Estimated by a model fitted to DFT

ZrAl3 (101) on top of KSmS2 (10-14)
functional: surrogate r²SCAN+rVV10
remark: this method failed a lab check: work of separation
work of separation per unit area: 1.05 J/m^2

WC (10-10) on top of RbN3 (112)
functional: surrogate r²SCAN+rVV10
remark: this method failed a lab check: work of separation
work of separation per unit area: 0.67 J/m^2

PdSb2 (100) on top of CuNbO3 (110)
functional: surrogate r²SCAN+rVV10
remark: this method failed a lab check: work of separation
work of separation per unit area: 0.65 J/m^2

Os (0001) on top of ThO2 (111)
functional: surrogate r²SCAN+rVV10
remark: this method failed a lab check: a work of adhesion's change between two substrates
interface separation energy: 1.21 J/m^2

Ho (0001) on top of LaS (100)
functional: surrogate r²SCAN+rVV10
work of separation per unit area: 1.4 J/m^2

Fm-3m YN(100) on Fd-3m C(100)
functional: surrogate r²SCAN+rVV10
work of separation per unit area: 1.83 J/m^2

Cu3NbS4 (100) on top of CuBSe2 (101)
functional: surrogate r²SCAN+rVV10
work of separation per unit area: 0.78 J/m^2

Be (0001) on top of MgAu (110)
functional: surrogate r²SCAN+rVV10
work of separation per unit area: 2.22 J/m^2

fcc Co (111) on top of CoO (100)
functional: surrogate r²SCAN+rVV10
remark: this method failed a lab check: work of separation
work of separation per unit area: 1.19 J/m^2

SrN6 (011) on top of TiPtGe (110)
functional: surrogate r²SCAN+rVV10
work of separation per unit area: 1.23 J/m^2

Mo(110) on MoSi2(101) (molybdenum disilicide structure)
functional: surrogate r²SCAN+rVV10
remark: this method has passed no lab check, and failed one on pairs that react
interface separation energy: 4.38 J/m^2

SrMg2Sb2 (0001) on top of InP (111)B
functional: surrogate r²SCAN+rVV10
work of separation per unit area: 1.18 J/m^2

WC (10-10) on top of LaRh (001)
functional: surrogate r²SCAN+rVV10
work of separation per unit area: 3.37 J/m^2

CeO2 (110) on top of BiFeO3 (11-20)
functional: surrogate r²SCAN+rVV10
work of separation per unit area: 1.83 J/m^2

Nb3Sn (110) on top of TiRe (100)
functional: surrogate r²SCAN+rVV10
work of separation per unit area: 6.12 J/m^2

Nb2B3 (111) on top of V3S (110)
functional: surrogate r²SCAN+rVV10
work of separation per unit area: 3.92 J/m^2

P-3m1 CaMg2Sb2(0001) on I-42d CuAlSe2(110)
functional: surrogate r²SCAN+rVV10
work of separation per unit area: 0.71 J/m^2

I-4 Ni3P(110) on F-43m AlSb(110)
functional: surrogate r²SCAN+rVV10
remark: this method failed a lab check: work of separation
work of separation per unit area: 1.66 J/m^2

Bi (0001) on top of LaInO3 (100)
functional: surrogate r²SCAN+rVV10
remark: this method failed a lab check: a work of adhesion's change between two substrates
interface separation energy: 0.5 J/m^2

Pnnm CuSe2(010) on I222 Ag2BaSnSe4(001)
functional: surrogate r²SCAN+rVV10
remark: this method failed a lab check: work of separation
work of separation per unit area: 0.29 J/m^2

Pm-3m ZrRu(110) on Fm-3m BaO(100)
functional: surrogate r²SCAN+rVV10
remark: this method failed a lab check: work of separation
work of separation per unit area: 1.27 J/m^2

LaSn3 (110) on top of CaCN2 (11-20)
functional: surrogate r²SCAN+rVV10
remark: this method failed a lab check: work of separation
work of separation per unit area: 1.05 J/m^2

Pt (111) on top of HfC (110)
functional: surrogate r²SCAN+rVV10
remark: this method has passed no lab check, and failed one on pairs that react
interface separation energy: 5.06 J/m^2

NbAs (001) on top of trigonal La2O3 (01-11)
functional: surrogate r²SCAN+rVV10
remark: this method failed a lab check: work of separation
work of separation per unit area: 1.71 J/m^2

Co2MnSn (111) on top of ThS2 (001)
functional: surrogate r²SCAN+rVV10
remark: this method failed a lab check: work of separation
work of separation per unit area: 2.54 J/m^2

Hf3Te2 (001) on top of NdAlO3 (10-14)
functional: surrogate r²SCAN+rVV10
remark: this method failed a lab check: work of separation
work of separation per unit area: 0.44 J/m^2

Li (110) on top of Na2Te (111)
functional: surrogate r²SCAN+rVV10
remark: this method failed a lab check: work of separation
work of separation per unit area: 0.39 J/m^2

Co (0001) on top of MgF2 (100)
functional: surrogate r²SCAN+rVV10
remark: this method failed a lab check: a work of adhesion's change between two substrates
interface separation energy: 0.37 J/m^2

Mo (100) on top of NaScO2 (0001)
functional: surrogate r²SCAN+rVV10
remark: this method failed a lab check: work of separation
work of separation per unit area: 0.49 J/m^2

YbIn (110) on top of BaAg5 (11-21)
functional: surrogate r²SCAN+rVV10
work of separation per unit area: 1.7 J/m^2

NiSb2 (010) on top of ZrB12 (100)
functional: surrogate r²SCAN+rVV10
work of separation per unit area: 1.5 J/m^2

KGa3 (112) on top of SiC (100) [F-43m]
functional: surrogate r²SCAN+rVV10
work of separation per unit area: 3.07 J/m^2